Surrogate-model predictions

1. β-Ga2O3, Y_Ga–I_O center: estimated HSE06 binding energy (positive if they attract) (I_O(+2) + Y_Ga(0) → I_O–Y_Ga(+2)) 0.11 eV
2. monoclinic ZrO2, O_i–Te_O center: ML-estimated HSE06 binding energy (positive if they attract) (Fermi level at mid-gap) 1.3 eV
3. monoclinic HfO2 (space group P2_1/c, #14), N_O–Lu_Hf center: surrogate HSE06 binding energy (positive if they attract) (Lu_Hf(-1) + N_O(+5) → Lu_Hf–N_O(+4)) 1.4 eV
4. 4H-SiC (space group P63mc), interstitial Be next to interstitial Cl: ML-HSE06 binding energy (positive if they attract) (Be_i(+2) + Cl_i(+1) → Be_i–Cl_i(+3)) -0.33 eV
5. Si, Fe_i–Co_i center: surrogate HSE06 binding energy (positive if they attract) (Co_i(+1) + Fe_i(+1) → Co_i–Fe_i(+2)) -0.18 eV
6. GaP, F_i–S_P center: ML-estimated HSE06 binding energy (positive if they attract) (S_P(+1) + F_i(-1) → S_P–F_i(0)) 0.59 eV
7. low quartz (SiO2), F_i–Sc_Si center: ML-HSE06 binding energy (positive if they attract) (Fermi level at the valence band's top) 0.87 eV
8. GaN, V_N–Te_N center: ML-HSE06 binding energy (positive if they attract) (Fermi level at mid-gap) 0.29 eV
9. Ge, Te_Ge–N_Ge center: surrogate HSE06 binding energy (positive if they attract) (between neutral defects) 2.14 eV
10. zincblende Si0.5Ge0.5, Ru_Ge–C_Si center, an ordered alloy: ML-estimated HSE06 binding energy (positive if they attract) (between neutral defects) 0.46 eV
11. bixbyite Y2O3, Te_O–Fe_Y center: surrogate HSE06 binding energy (positive if they attract) (Fe_Y(-2) + Te_O(0) → Fe_Y–Te_O(-2)) 1.39 eV
12. HfSiO4 (space group I4_1/amd, #141), W_Si–P_Hf center: estimated HSE06 binding energy (positive if they attract) (between neutral defects) 1.76 eV
13. wurtzite BeO, Nb_Be–In_Be center: ML-predicted HSE06 binding energy (positive if they attract) (In_Be(+1) + Nb_Be(+3) → In_Be–Nb_Be(+4)) -2.11 eV
14. h-BN (space group P6_3/mmc, #194), Li_i–Ag_B center: estimated HSE06 binding energy (positive if they attract) (Ag_B(0) + Li_i(+1) → Ag_B–Li_i(+1)) 1.45 eV
15. zinc-blende InP (space group F-43m), Ge on In's site next to Mg on In's site: surrogate HSE06 binding energy (positive if they attract) (Ge_In(+1) + Mg_In(-1) → Ge_In–Mg_In(0)) 0.29 eV
16. tetragonal SrTiO3, Ni_i–As_Ti center: estimated HSE06 binding energy (positive if they attract) (As_Ti(+1) + Ni_i(+1) → As_Ti–Ni_i(+2)) 0.13 eV
17. bixbyite In2O3 (space group Ia-3, #206), F_i–In_O center: surrogate HSE06 binding energy (positive if they attract) (In_O(+5) + F_i(-1) → In_O–F_i(+4)) 2.37 eV
18. InGaZnO4 (space group P2/m), Be on Ga's site next to interstitial In, an ordered alloy: ML-estimated HSE06 binding energy (positive if they attract) (Be_Ga(-1) + In_i(+3) → Be_Ga–In_i(+2)) 3.03 eV
19. AlN, V_N–Sn_Al center: ML-predicted HSE06 binding energy (positive if they attract) (Sn_Al(-1) + v_N(-2) → Sn_Al–v_N(-3)) 2.97 eV
20. 2H-MoS2 (space group P63/mmc), Y on Mo's site next to interstitial Co: estimated HSE06 binding energy (positive if they attract) (Fermi level at mid-gap) 1.04 eV
21. c-BAs, Sb_B–In_B center: ML-predicted HSE06 binding energy (positive if they attract) (In_B(0) + Sb_B(+2) → In_B–Sb_B(+2)) -0.26 eV
22. CuAu-I ordered In0.5Ga0.5As (space group P-4m2, #115), Ti_Ga–F_As center, an ordered alloy: surrogate HSE06 binding energy (positive if they attract) (Fermi level at the conduction band's bottom) 0.6 eV
23. rutile SnO2, Mg_Sn–F_O center: ML-estimated HSE06 binding energy (positive if they attract) (F_O(+1) + Mg_Sn(-2) → F_O–Mg_Sn(-1)) 1.47 eV
24. ZnO, O_i–Cu_Zn center: surrogate HSE06 binding energy (positive if they attract) (Fermi level at the valence band's top) 0.31 eV
25. ZnTe (space group F-43m), W on Zn's site next to a vacancy of Zn: ML-estimated HSE06 binding energy (positive if they attract) (W_Zn(+1) + v_Zn(-2) → W_Zn–v_Zn(-1)) 0.7 eV
26. cubic diamond (C), S_C–Mo_C center: surrogate HSE06 binding energy (positive if they attract) (Mo_C(0) + S_C(+1) → Mo_C–S_C(+1)) 1.77 eV
27. α-SnO (space group P4/nmm, #129), Y_Sn–B_Sn center: estimated HSE06 binding energy (positive if they attract) (between neutral defects) 0.76 eV
28. MgO, Zn_Mg–Zn_Mg center: ML-estimated HSE06 binding energy (positive if they attract) (Zn_Mg(0) + Zn_Mg(+1) → Zn_Mg–Zn_Mg(+1)) 0.26 eV
29. A-La2O3, S_O–C_La center: estimated HSE06 binding energy (positive if they attract) (C_La(+1) + S_O(+4) → C_La–S_O(+5)) 2.48 eV
30. CaF2 (space group Fm-3m), In on Ca's site next to W on Ca's site: ML-predicted HSE06 binding energy (positive if they attract) (between neutral defects) 0.87 eV
31. corundum (Al2O3), K_Al–Fe_Al center: surrogate HSE06 binding energy (positive if they attract) (Fe_Al(+1) + K_Al(0) → Fe_Al–K_Al(+1)) 1 eV
32. beta-Si3N4 (space group P63/m), interstitial Fe next to interstitial H: ML-predicted HSE06 binding energy (positive if they attract) (Fe_i(0) + H_i(-1) → Fe_i–H_i(-1)) 0.68 eV